Estimates for ideal, clean interfaces

crystal  theory  work of separation [J/m²]
SnSe(100) (Pnma) on rhombohedral Sb<sub>2</sub>TeSe<sub>2</sub>(0001)  ML-r2SCAN+rVV10  0.32
rhombohedral Ti<sub>8</sub>C<sub>5</sub>(01-15) on monoclinic Nb<sub>6</sub>C<sub>5</sub>(11-1)  ML-r2SCAN+rVV10  4.4